This document contains no calculations or measurements, only machine-learned estimates of what each named method would give. Some random noise has been added.

As for one N atom in an interstitial position placed at the TaPt2-on-Si(001) interface (remark: an idealized interface), the segregation energy (dopant energy at the best interface site minus that inside the semiconductor) with surrogate r2SCAN comes out at -1.8 eV.
Q: What is the surrogate HSE06 interstitial trapping energy for the defect in Si (Fd-3m) made by adding one Au atom in an interstitial position to a cluster of two Bi substituted next to a vacancy (remark: all defects neutral)? A: 3.3 eV.
Entry for a single S atom replacing Si at the buried interface of Er5Si3-covered Si(001) (remark: an idealized interface): surrogate r2SCAN segregation energy (energy change on moving the dopant from inside the semiconductor to its most stable interface site) = -2.59 eV.
Next is an interstitial F atom located at the SiGe(110)/Mn5Ge3 boundary (remark: an idealized interface), where surrogate r2SCAN puts the segregation energy at -1.7 eV.
The pairwise binding energy obtained with surrogate HSE06 for the nearest-neighbour configuration of the In-on-Ga substitution and one Mo atom in place of a host Ga atom in Ga2O3 (remark: all defects neutral) is 0.7 eV.
At the surrogate r2SCAN+rVV10 level, the relaxed work of adhesion for an overlayer of Tl(0001) on TaN-ended ε-Fe2N-type Ta2N(11-21) with an amount of Si equivalent to 1/2 ML at the buried interface (remark: this method has passed no lab check, and failed one on pairs that react) is 1.3 J/m².
Entry for α-MoB-type MoB(110) coated with Ce(111), with B at a coverage of 0.38 ML at the boundary (remark: not checked against measurements): surrogate r2SCAN relaxed adhesion energy (work per area to split the interface, minimized over which surface keeps the impurity) = 3.37 J/m².
For reference, the surrogate HSE06 pair binding energy for the nearest-neighbour pair of Cr occupying one La site and an interstitial N atom in hexagonal La2O3 (remark: all defects neutral) is 3.0 eV.
For the NbIr/Si(001) heterointerface hosting Co at an interstitial site (remark: an idealized interface), the dopant segregation energy (best interface site relative to the semiconductor interior, negative if the interface is preferred) at the surrogate r2SCAN level of theory is -2.4 eV.
Turning to a complex of a single As atom replacing Sc and Ti occupying one Sc site at nearest-neighbour separation in bixbyite Sc2O3, the surrogate HSE06 binding energy (neutral pair relative to its separate neutral parts, positive if bound) amounts to 0.97 eV.
Evaluating the pair stabilization energy (energy saved by combining two neutral defects into a neutral complex) for the Li_In substitutional defect adjacent to a single Mg atom replacing In in bixbyite In2O3 with surrogate HSE06 gives 0.0 eV.
For an extra Pd atom between lattice sites sitting between the Ni3B film and the Si(110) surface (remark: an idealized interface), surrogate r2SCAN gives the segregation energy (negative when the best interface site is more stable than a site inside the semiconductor) as -1.7 eV.
Next is the vacancy-dopant cluster As2Sn2V in silicon, where surrogate HSE06 puts the vacancy-dopant cluster binding energy (amount by which the neutral cluster lies below all its isolated neutral parts) at 5.4 eV.
Entry for Cu(111)/Co2Si-type Ni2Si(210) with 9.7 atoms of O per square nanometre between film and substrate (remark: this method has passed no lab check, and failed one on pairs that react): surrogate r2SCAN+rVV10 work of separation after relaxation = 1.23 J/m2.
We report the surrogate r2SCAN interface segregation energy for the H_i defect at the Si(110) face beneath a layer of V3Si (A15) (remark: an idealized interface) as -1.0 eV.
With surrogate r2SCAN, the interface segregation energy (lowest-energy interface site minus semiconductor bulk site) for one S atom in an interstitial position at the interface of Pt2Si (ThH2 type) on SiGe(110) (remark: an idealized interface) is -1.65 eV.
Our surrogate HSE06 estimate of the neutral-interstitial binding energy for the C_i defect bound to a dopant-vacancy complex of composition MgV in germanium is 3.75 eV.
What does surrogate HSE06 give for the pair binding strength (energy by which the neutral pair lies below its separate neutral constituents) of one Mn atom in an interstitial position adjacent to an interstitial Ti atom in bulk hexagonal BN? about 1.7 eV.
